Surrogate-model predictions

[surrogate hybrid DFT (HSE06)] β-Si₃N₄ in No. 176, oxygen–silicon complex (Oᵢ–Siᵢ) (remark: shallow levels aren't counted): acceptor level (0/1-) below E_c = 1.22 eV
[surrogate hybrid DFT (HSE06)] 4H-SiC, sodium–vacancy complex (Na_C–V_C) (remark: shallow levels aren't counted): acceptor level (0/1-) below E_c = 1.07 eV
[ML-estimated hybrid DFT (HSE06)] ceria (CeO₂), carbon–sodium complex (C_O–Na_Ce) (remark: shallow levels aren't counted): transition level (1+/1-) below E_c = 0.65 eV
[surrogate hybrid DFT (HSE06)] α-quartz SiO₂, copper–hydrogen complex (Cuᵢ–Hᵢ) (remark: shallow levels aren't counted): transition level (0/2-) below E_c = 0.59 eV
[ML-estimated hybrid DFT (HSE06)] theta-Al₂O₃, silicon–beryllium complex (Si_Al–Beᵢ) (remark: shallow levels aren't counted): transition level (3+/1+) below E_c = 2.42 eV
[surrogate hybrid DFT (HSE06)] InP, defect pair of a nitrogen interstitial and a vanadium interstitial (remark: shallow levels aren't counted): double donor level (2+/1+) below E_c = 0.52 eV
[surrogate hybrid DFT (HSE06)] α-SnO in P4/nmm, Al on Sn's site next to interstitial Li (remark: shallow levels aren't counted): donor level (1+/0) below E_c = 0.58 eV
[ML-hybrid DFT (HSE06)] baddeleyite-type HfO₂, arsenic–scandium complex (As_O–Sc_Hf) (remark: shallow levels aren't counted): donor level (1+/0) below E_c = 3.18 eV
[ML-hybrid DFT (HSE06)] ZrSiO4 in I41/amd, W on Si's site next to interstitial Na (remark: shallow levels aren't counted): donor level (1+/0) below E_c = 1.19 eV
[ML-hybrid DFT (HSE06)] h-BN in No. 194, lanthanum–titanium complex (La_B–Ti_B) (remark: shallow levels aren't counted): donor level (1+/0) below E_c = 2.55 eV
[estimated hybrid DFT (HSE06)] β-Ga₂O₃, hydrogen–lithium complex (Hᵢ–Liᵢ) (remark: shallow levels aren't counted): transition level (2+/0) below E_c = 0.12 eV
[ML-estimated hybrid DFT (HSE06)] hexagonal La2O3 in P-3m1, Mg on La's site next to Y on La's site (remark: shallow levels aren't counted): transition level (1+/1-) below E_c = 4.49 eV